Estimates, from a fitted model

For each compound: ML-estimated second-order elastic constant C44 [gigapascals]; ML-estimated Debye characteristic temperature [K]
HoLiSn 53 286
Mn23Tb5.64Nd0.36 57 315
CaF3Tl 22 263
Cl2CsRb 5.6 165
Fe0.99Mn0.01O2H2 29 443
PrZn6 55 346
ZnCoNi (Fm-3m) 77 374
Bi2ClErSe4 20 187
CdPt2 56 232
TbTm 26 177
FePdCl7 7.7 177
I3NiRb 4.3 121
NiSe0.85S0.15 39 295
AlCoIr 90 359
Ni9O20PbS3 54 450
Zn0.97Rh0.03 43 340